A fitted model's guesses (not calculations)

With ML-r2SCAN, we obtain for AgV6Ge in C2/m (remark: without LO-TO splitting) an ω_max(Γ) of 310 cm-1.
Calculations on β-Al0.25In0.25Ga1.5O3/β-Al1.25Ga0.75O3 on β-In0.25Ga1.75O3(001) with an ML model of a dielectric-dependent hybrid + SOC (remark: this method failed a lab check) yield a band offset VBM(β-Al0.25In0.25Ga1.5O3) − VBM(β-Al1.25Ga0.75O3) of 0.2 eV.
With ML-r²SCAN+rVV10, we obtain for hexagonal TaGe2(10-10) grown on rhombohedral CuInO2(01-12) (remark: this method failed a lab check) a work of separation (WoS) of 1.9 J m⁻².
Calculations on fluorine incorporated on the selenium sublattice in MgCa3Se4 in Cmmm (at the defect's most favorable μ limit) with ML-r²SCAN+rVV10 with HSE06 band edges (remark: further charges may be stable) yield a defect formation enthalpy with the Fermi energy at midgap of 0.5 eV.
With ML-HSE06 + SOC, we obtain for Hg0.6875Cd0.3125Te/In0.0625Al0.5625Ga0.375Sb on CdTe(001) (remark: this method failed a lab check) a band offset VBM(Hg0.6875Cd0.3125Te) − VBM(In0.0625Al0.5625Ga0.375Sb) of -0.2 eV.
Calculations on the SrSeF6(11-20) surface in R-3m (from the bulk band edges) with ML-r2SCAN yield a valence band maximum below the vacuum level of 7.2 eV.
With ML-r2SCAN, we obtain for the crystalline YN–amorphous ZrO2 interface, with 2 O/nm² at the interface (remark: a learned potential made the glass) an unrelaxed work of adhesion of 3.9 J m⁻².
With ML-r²SCAN+D3, we obtain for a-Te-Ge-Si (14 at.% Ge and 7 at.% Si, balance Te) (remark: a learned potential made the glass) an energy of formation per atom of 0.1 eV atom⁻¹.
With ML-r²SCAN+rVV10, we obtain for the ZnNb2Mg6(112) surface in P4/nmm an E_surf of 1.2 J m⁻².
Calculations on MgP2N4 in I41/a with ML-r²SCAN+U yield an average linear thermal expansion coefficient at 300 K of 4 ppm/K.
Calculations on Mn2NiRh in I-4m2 with ML-r2SCAN yield a ΔE_f of -0.3 eV atom⁻¹.
Calculations on AuSc4S2 in Cmcm with ML-r2SCAN yield a ΔE_f of -1.5 eV atom⁻¹.